Surrogate-model predictions

TiO2 (I41/amd), P migration by the interstitial mechanism, anatase, charge +1 | ML-r2SCAN | hopping barrier for long-range diffusion: 1.52 eV
Si (Fd-3m), Ta(i), q = -1, diamond-cubic | surrogate r2SCAN | kinetic barrier to long-range diffusion: 2.16 eV
monoclinic HfO2, Cu on Hf's site next to La on Hf's site | surrogate HSE06 (remark: shallow levels aren't counted) | -1/-2 ionization level above the VBM: 1.51 eV
theta-Al2O3, C_O-W_Al pair | ML-HSE06 (remark: shallow levels aren't counted) | thermodynamic charge transition level (+2/+1) from the valence band: 2.43 eV
β-Si3N4, Zr occupying one Si site with an interstitial H atom as its nearest neighbour | surrogate HSE06 | binding energy of the pair in charge state -3: -0.15 eV
LaAlO3 (R-3c), Fe_int, q = 0, rhombohedral | estimated r2SCAN | migration barrier: 1.34 eV
beta-Ga2O3, substitutional C on the O site adjacent to Ge at a site normally held by Ga | surrogate HSE06 | charge-neutral pair binding energy: 1.39 eV
cubic diamond (C), K on the C sublattice immediately neighbouring Sc substituting for C | ML-estimated HSE06 | binding energy when E_F lies at mid-gap: 5.54 eV